Learned estimates of DFT results:

We ran ML-r2SCAN+rVV10 on orthorhombic K4Hg2PoSe [Amm2, no. 38] and found that its formation energy per atom is -0.84 eV atom⁻¹.
When the (001) facet of monoclinic sodium indate [P21/m, no. 11] is calculated with ML-r2SCAN+rVV10, the ionization potential (IP) is 3.73 eV.